cubic Ti2SnO6(110) surface (Fm-3m), from the bulk band edges
functional: ML-HSE06 hybrid DFT
VBM depth below vacuum: 8.23 eV

orthorhombic Ca2NiRhIn4 (Cmcm)
functional: ML-r2SCAN meta-GGA
formation energy from the elements: -0.51 eV atom⁻¹

amorphous 87SiO2–13La2O3 (mol%)
functional: an ML model of a learned potential
ρ_mass: 3.17 g/cm3

barium germanate (001) [P212121] contacted by palladium diarsenide (100) [Pa-3]
functional: ML-r2SCAN+rVV10 with HSE06 band edges
remark: this method failed a lab check
Schottky barrier height for electrons: 1.86 eV